Estimated by a model fitted to DFT

Tl (0001) (P63/mmc) grown on CdS (10-10) (P63mc) by surrogate r²SCAN+rVV10 (remark: this method failed a lab check: work of separation) → separation work 0.54 J/m²